Machine-learning estimates, not calculations

Compound; Symmetry; Case; Functional; Result
C; Fd-3m; single B atom replacing C and one Au atom in place of a host C atom on neighbouring sites; estimated HSE06; neutral complex dissociation energy 3.28 eV
germanium; -; single Zn atom replacing Ge as a nearest neighbour of Si at a site normally held by Ge; surrogate HSE06; binding energy (positive if they attract) (between neutral defects) -0.05 eV
bulk hexagonal BN; -; extra, interstitial Mn atom beside Sn replacing a B atom; surrogate HSE06; complex binding energy, Sn_B(-1) + Mn_i(0) → Sn_B–Mn_i(-1) 1.42 eV
beta-Ga2O3; C2/m; tin at a gallium site beside molybdenum on the gallium site; ML-estimated HSE06; binding energy (positive if they attract) (Mo_Ga(+1) + Sn_Ga(+1) → Mo_Ga–Sn_Ga(+2)) -0.37 eV